Estimated by a model fitted to DFT

Calculations on the Cl-Mn pair (Cl_{O}–Mnᵢ) in alpha-Al₂O₃ with ML-estimated hybrid DFT (HSE06) (remark: shallow levels aren't counted) yield a trap level E_t − E_v (2+/3+) of 2.99 eV.

Calculations on Al on Ga's site next to N on O's site in beta-Ga2O3 in C2/m with surrogate hybrid DFT (HSE06) yield a complex binding energy (> 0 is attractive) for neutral defects of -0.21 eV.

Calculations on the Hf-Ti pair (Hf_{Y}–Ti_{Y}) in cubic Y₂O₃ with surrogate hybrid DFT (HSE06) yield a complex binding energy (> 0 is attractive) for Hf_{Y}⁻ + Ti_{Y}⁻ -> (Hf_{Y}–Ti_{Y})²⁻ of 0.08 eV.

Calculations on Na on Hf's site next to interstitial H in HfO2 in Pca21 with surrogate hybrid DFT (HSE06) (remark: shallow levels aren't counted) yield a trap level E_t − E_v (+/2+) of 0.5 eV.